Machine-learning estimates for real and hypothetical materials (not simulated directly).

[ML-DFT-r2SCAN] amorphous 37.9Ta2O5·62.1HfO2 (remark: a learned potential made the glass): static dielectric constant = 18.4
[ML-DFT-r2SCAN] a-La31Sb8Se18S43 (remark: a learned potential made the glass): static dielectric constant = 23.9
[ML-DFT-r2SCAN] amorphous In38Fe24P23Sn15 oxide (remark: a learned potential made the glass): static dielectric constant = 12.1
[ML-DFT-r2SCAN] a-Ge13As26Te7Se54 (remark: a learned potential made the glass): static dielectric constant = 10.6